Wherever a method is named below, the value is a machine-learned estimate of what it would give, not a calculation or measurement. Some random noise has been added.

In this work, the binding energy (positive = bound) for neutral pair from neutral constituents for a pair made of an indium substitutional on tungsten and ruthenium at an interstitial site in tungstenite (WS₂) (P6₃/mmc) at the ML-DFT-HSE06 level is 1.38 eV.
With ML-DFT-HSE06, the binding energy for MoTe2 monolayer containing substitutional gallium on the Te site and an added aluminum atom on top of the layer as nearest neighbours (remark: all defects neutral) is 1.0 eV.
Question: For a-Lu0.8Nb0.2O1.7 on Ge(001) with a single molybdenum interstitial at the interface (remark: an idealized interface; a learned potential made the glass), what is the segregation energy (energy change on moving the dopant from inside the semiconductor to its most stable interface site) in ML-DFT-r2SCAN? Answer: -2.77 eV.
Within the ML-DFT-HSE06 approximation, the E_bind for neutral pair from neutral constituents (energy cost of separating the pair) for the Ag-Zn pair (Ag_i–Zn_i) in anatase (O2Ti) takes the value about 0.1 eV.
What does ML-DFT-HSE06 give for the complex binding energy for neutral pair from neutral constituents (energy cost of separating the pair) of a substitutional arsenic impurity paired with interstitial ruthenium (As_Si–Ruᵢ) in diamond cubic silicon (Fd-3m, cubic)? about 0.4 eV.
Applied to an extra vanadium atom between lattice sites located at the SiGe(001)/ZrGe2 boundary (remark: an idealized interface), ML-DFT-r2SCAN gives the segregation energy (best interface site versus semiconductor bulk, negative values favour pile-up) as -2.8 eV.
The ML-DFT-HSE06 data give the binding energy (positive if they attract) (between neutral defects) for interstitial Hf next to interstitial Pd in α-quartz SiO2 (P3221) as 2.8 eV.
With ML-DFT-HSE06, the trap binding energy (last interstitial only, all species neutral, positive if trapped) for one titanium atom in an interstitial position bound to a cluster of three Mg substituted next to a vacancy in diamond-cubic Ge (Fd-3m) is about 2.4 eV.
ML-DFT-r2SCAN | Tl (hcp) on Ge(111) with a single iron interstitial at the interface (remark: an idealized interface) | bulk-to-interface transfer energy (dopant energy at the best interface site minus that in the semiconductor) | -1.4 eV
With exchange and correlation described by ML-DFT-r2SCAN, the interfacial dopant segregation energy for sulfur at a site normally held by Si at the buried interface of TiB2-covered Si(111) (remark: an idealized interface) is -2.9 eV.
The ML-DFT-r2SCAN result for the segregation energy of gallium at a site normally held by Si sitting between the Er (hcp) film and the Si(111) surface (remark: an idealized interface) is about -0.4 eV.
When the Cu(111)/TaSi2(0001) boundary decorated with 12.7 nitrogen atoms per square nanometre (remark: this method has passed no lab check, and failed one on pairs that react) is treated with ML-r²SCAN+rVV10, the relaxed work of separation (cost per unit area of detaching the film, with the impurity on the more favourable face) is 1.51 J m⁻².
If ML-DFT-HSE06 is used for F on Te's site next to Pt on Zn's site in ZnTe (F-43m), the resulting pair binding energy (neutral defects, positive means attraction) is 1.06 eV.
According to ML-DFT-r2SCAN, the interfacial segregation energy for the Bi_Ge substitutional defect placed at the FeGe (FeSi type)-on-Ge(001) interface (remark: an idealized interface) equals about -1.66 eV.
